Surrogate-model predictions

fcc Pt(110) on a cubic GeTe(110) substrate was studied in estimated r²SCAN+rVV10 (remark: this method failed a lab check: work of separation), where its W_sep equals 2.96 J/m2.

Within estimated r²SCAN+rVV10, hexagonal Hf2S(10-12) on a cubic RuSi(100) substrate (remark: this method failed a lab check: work of separation) is found to have a W_sep of 4.12 J/m2.

Within estimated r²SCAN+rVV10, orthorhombic InSbS3(001) on an emplectite BiCuS2(001) substrate is found to have a W_sep of 0.26 J/m2.

Within estimated r²SCAN+rVV10, cubic YPd3(110) on a cubic LaS(100) substrate is found to have a W_sep of 2.28 J/m2.

cubic YbHg(100) on a cubic La(111) substrate was studied in estimated r²SCAN+rVV10, where its W_sep equals 2.17 J/m2.

Within estimated r²SCAN+rVV10, I41md NbP(103) on Pm-3n V3Si(110) is found to have a W_sep of 4.24 J/m2.

rock-salt HoS(100) on a D022 NbGa3(001) substrate was studied in estimated r²SCAN+rVV10, where its W_sep equals 2.14 J/m2.

Pbcn Mo2C(111) on I222 Ag2BaSnS4(001) was studied in estimated r²SCAN+rVV10 (remark: this method failed a lab check: work of separation), where its W_sep equals 2.24 J/m2.

P4/mmm CuAu(001) on P63/mmc Co(10-11) was studied in estimated r²SCAN+rVV10, where its W_sep equals 3.55 J/m2.

hexagonal TiB2(0001) on a hexagonal Mg(10-10) substrate was studied in estimated r²SCAN+rVV10, where its W_sep equals 3.68 J/m2.

rock-salt InTe(111) on a rhombohedral Bi(0001) substrate was studied in estimated r²SCAN+rVV10, where its W_sep equals 0.66 J/m2.

Within estimated r²SCAN+rVV10, monoclinic Pt3Si(110) on a trigonal Ag2F(10-10) substrate is found to have a W_sep of 2.04 J/m2.

Within estimated r²SCAN+rVV10, Ti(0001)/TiSi(110) (remark: this method has passed no lab check, and failed one on pairs that react) is found to have a W_sep of 3.85 J/m2.

Within estimated r²SCAN+rVV10, bcc Nb(110) on an orthorhombic Ti6Ge5(110) substrate is found to have a W_sep of 3.88 J/m2.

B2 ErMg(111) on a cubic CoGa(111) substrate was studied in estimated r²SCAN+rVV10, where its W_sep equals 3.68 J/m2.

Within estimated r²SCAN+rVV10, trigonal CaIr2P2(0001) on a hexagonal WSe2(0001) substrate is found to have a W_sep of 0.57 J/m2.

tetragonal Zr3Si(100) on a cubic CoAl(100) substrate was studied in estimated r²SCAN+rVV10, where its W_sep equals 5.25 J/m2.

rutile IrO2(100) on a half-Heusler YPtSb(100) substrate was studied in estimated r²SCAN+rVV10 (remark: this method failed a lab check: work of separation), where its W_sep equals 2.66 J/m2.

Within estimated r²SCAN+rVV10, rhombohedral CrGeTe3(0001) on a rhombohedral RbDyO2(0001) substrate is found to have a W_sep of 0.29 J/m2.

Within estimated r²SCAN+rVV10, Fm-3m Li2S(111) on Pm-3m BaSnO3(100) is found to have a W_sep of 1.18 J/m2.

Cmc21 Ca3Ti2O7(100) on P-4m2 AlGaAs2(001) [zincblende (100)] was studied in estimated r²SCAN+rVV10, where its W_sep equals 1.18 J/m2.

cubic ZrRu(111) on a hexagonal Hf5Si3(0001) substrate was studied in estimated r²SCAN+rVV10, where its W_sep equals 5.41 J/m2.

P6/mmm NbB2(11-20) on I-42d AgGaTe2(103) was studied in estimated r²SCAN+rVV10 (remark: this method failed a lab check: work of separation), where its W_sep equals 1.46 J/m2.

trigonal Ta2C(0001) on a hcp Os(10-10) substrate was studied in estimated r²SCAN+rVV10, where its W_sep equals 6.6 J/m2.

C40 NbGe2(0001) on an ε-ZnO2H2(010) substrate was studied in estimated r²SCAN+rVV10 (remark: this method failed a lab check: work of separation), where its W_sep equals 1.57 J/m2.

Within estimated r²SCAN+rVV10, Cu3Au(111)/BaO(001) (remark: this method failed a lab check: a work of adhesion's change between two substrates) is found to have a W_sep of 0.84 J/m2.

cubic LaPt2(111) on a cubic Ir(100) substrate was studied in estimated r²SCAN+rVV10, where its W_sep equals 4.3 J/m2.

hexagonal TaSi2(10-10) on a scheelite-type CaZnF4(101) substrate was studied in estimated r²SCAN+rVV10 (remark: this method failed a lab check: work of separation), where its W_sep equals 1.68 J/m2.

Within estimated r²SCAN+rVV10, cubic Co2MnGa(110) on a tetragonal CuInS2(101) substrate (remark: this method failed a lab check: work of separation) is found to have a W_sep of 1.73 J/m2.

Within estimated r²SCAN+rVV10, monoclinic Nb2Se(100) on a tetragonal TiAl(001) substrate is found to have a W_sep of 3.28 J/m2.

Within estimated r²SCAN+rVV10, orthorhombic SrNbO3(010) on a Heusler Co2FeSi(110) substrate is found to have a W_sep of 2.6 J/m2.

Within estimated r²SCAN+rVV10, cubic Cu3Au(111) on a hexagonal Re(10-10) substrate is found to have a W_sep of 4.17 J/m2.